Estimates, from a fitted model

Columns: ML-estimated lattice constant c [ångströms]; ML-estimated formation enthalpy [eV/atom]; ML-estimated thermal conductivity κ [W/m·K]
Ni3 Y5 [P63/mcm] is 8.56, -0.34, 2.4
Cu4 Lu1 Te8 [I4/mmm] is 10.58, -0.36, 7.4
F1 Rh2 [I4/mcm] is 5.56, -0.54, 35
Cl6 Rb1 Ru1 [R-3] is 14.51, -1.08, 1.1
Er0.91Mn1.09O3 [P63cm] is 10.91, -2.99, 4.0
Ni2 Sn1 Ti2 [P42/mnm] is 4.978, -0.51, 8
Al1 Mn2 O6 Ta1 [R3] is 13.36, -2.80, 3.0
Ba2Mn2Sb2Se [P63/mmc] is 16.96, -1.04, 1.5
K1 S2 [I-42d] is 9.86, -0.79, 1.3
Al1 C1 Co1 [I41md] is 8.30, -0.14, 21
Cl2 Sn1 Tb2 [R-3m] is 19.59, -1.82, 1.9
Lu0.94Ho0.06VO4 [I41/amd] is 6.45, -3.15, 7.3
Br3 Ca1 [R-3] is 16.20, -1.89, 1.2
Ba5 O10 W2 [P63/mmc] is 13.69, -2.88, 1.5
Al1 Bi2 Ga1 [I-42d] is 11.19, -0.04, 8
Er1 In5 Ir1 [P4/mmm] is 7.56, -0.45, 42
As0.98Sb0.02 [P63/mmc] is 11.94, 0.00, 10
F1 In1 Se1 [I41/a] is 11.15, -1.55, 2.1
Ca1 Ge2 Pt2 [I4/mmm] is 11.06, -0.78, 20
Rb4 Sb6 Si1 [P-3] is 9.03, -0.39, 0.67
Zr0.2Ta0.8B2 [P6/mmm] is 4.171, -0.75, 71
La7 Rh16 [I-42m] is 9.20, -0.62, 15
Hf2 Zr1 [P63/mmc] is 6.89, -0.07, 22
Ba5 O15 Sb2 Ta2 [P-3m1] is 10.99, -2.93, 1.8